Estimated by a model fitted to DFT

With surrogate r2SCAN+rVV10, we obtain for Ir(111) on AgLaOS(102) (remark: this method failed a lab check: work of separation) an ideal work of separation of 1.79 J/m².